{"formula": "orthorhombic PbSn₂S₃", "sg": "Pmc2₁", "xc": "ML-r²SCAN+rVV10 shifted to the HSE06 gap", "direct contribution to the absorption coefficient at 589 nm [per μm]": 12}
{"formula": "monoclinic Rb₃FeTe₃", "sg": "P2₁/c", "xc": "ML-r²SCAN+rVV10 shifted to the HSE06 gap", "direct contribution to the absorption coefficient at 589 nm [per μm]": 7}
{"formula": "monoclinic TlCaVO₅", "sg": "C2/c", "xc": "ML-r²SCAN shifted to the HSE06 gap", "direct contribution to the absorption coefficient at 589 nm [per μm]": 0}
{"formula": "monoclinic EuSnIrF₁₂", "sg": "C2/m", "xc": "ML-r²SCAN shifted to the HSE06 gap", "direct contribution to the absorption coefficient at 589 nm [per μm]": 0}
{"formula": "Dy2Se3", "sg": "C2/m", "xc": "ML-r²SCAN shifted to the HSE06 gap", "direct contribution to the absorption coefficient at 589 nm [per μm]": 0}
{"formula": "MgInAlS4", "sg": "I-4", "xc": "ML-r²SCAN shifted to the HSE06 gap", "direct contribution to the absorption coefficient at 589 nm [per μm]": 0}
{"formula": "AgPuH6", "sg": "R-3", "xc": "ML-r²SCAN+rVV10 shifted to the HSE06 gap", "direct contribution to the absorption coefficient at 589 nm [per μm]": 6}
{"formula": "orthorhombic Ba₂InAsS₅", "sg": "Pnma", "xc": "ML-r²SCAN+rVV10 shifted to the HSE06 gap", "direct contribution to the absorption coefficient at 589 nm [per μm]": 0}
{"formula": "hexagonal K₂SrNb₂O₇", "sg": "P6₃22", "xc": "ML-r²SCAN shifted to the HSE06 gap", "direct contribution to the absorption coefficient at 589 nm [per μm]": 0}
{"formula": "monoclinic KBiO(SeO₄)", "sg": "C2/c", "xc": "ML-r²SCAN shifted to the HSE06 gap with spin–orbit coupling", "direct contribution to the absorption coefficient at 589 nm [per μm]": 0}
{"formula": "monoclinic Mn₃Ni₂Sn₅O₁₀", "sg": "P2₁", "xc": "ML-r²SCAN+U+rVV10 shifted to the HSE06 gap", "direct contribution to the absorption coefficient at 589 nm [per μm]": 5}
{"formula": "Li2S", "sg": "Pn-3m", "xc": "ML-r²SCAN shifted to the HSE06 gap with spin–orbit coupling", "direct contribution to the absorption coefficient at 589 nm [per μm]": 0}
{"formula": "tetragonal Cs₃AgTe₂", "sg": "P4̄m2", "xc": "ML-r²SCAN+rVV10 shifted to the HSE06 gap", "direct contribution to the absorption coefficient at 589 nm [per μm]": 0}
{"formula": "triclinic KBi₂H₇", "sg": "P1̄", "xc": "ML-r²SCAN shifted to the HSE06 gap with spin–orbit coupling", "direct contribution to the absorption coefficient at 589 nm [per μm]": 0}
{"formula": "tetragonal BeCdTe₂", "sg": "P4̄m2", "xc": "ML-r²SCAN+rVV10 shifted to the HSE06 gap", "direct contribution to the absorption coefficient at 589 nm [per μm]": 0}
{"formula": "monoclinic AcSbS₃", "sg": "P2₁/c", "xc": "ML-r²SCAN+rVV10 shifted to the HSE06 gap", "direct contribution to the absorption coefficient at 589 nm [per μm]": 0}